Estimated by a model fitted to DFT

Calculations on migration of the scandium interstitial in 4H-SiC [P6₃mc, no. 186] (3+ charge state) with ML-estimated r2SCAN yield a migration barrier of 2.3 eV.
With surrogate HSE06, we obtain for Mg on Si's site next to Zn on Si's site in alpha-quartz SiO2 [P3221] a binding energy (positive if they attract) (Mg_Si(-1) + Zn_Si(-1) → Mg_Si–Zn_Si(-2)) of 0.9 eV.
Calculations on the Niᵢ-F_O associate in rutile SnO₂ with ML-predicted HSE06 yield a binding energy (positive if they attract) (between neutral defects) of 0.27 eV.
Calculations on interstitial F next to interstitial N in monoclinic HfO2 [P21/c] with estimated HSE06 (remark: shallow levels aren't counted) yield a transition level below conduction band (+1/0) of 3.45 eV.
Calculations on the Cl_Te-As_Cd associate in zinc-blende CdTe with ML-predicted HSE06 (remark: shallow levels aren't counted) yield a transition level above valence band (+2/0) of 0.77 eV.
With surrogate HSE06, we obtain for migration of the oxygen interstitial in bulk 2H-MoS₂ [P6₃/mmc, no. 194] (neutral charge state) a migration barrier of 1.58 eV.
With ML-predicted HSE06, we obtain for the Hf_Si-Fe_Si associate in sinoite (Si₂N₂O) (remark: shallow levels aren't counted) a transition level below conduction band (-1/-2) of 2.17 eV.
Calculations on the Oᵢ-Fe_In associate in bixbyite In₂O₃ [Ia-3, no. 206] with ML-predicted HSE06 yield a binding energy (positive if they attract) (Fe_In(0) + O_i(+2) → Fe_In–O_i(+2)) of 0.37 eV.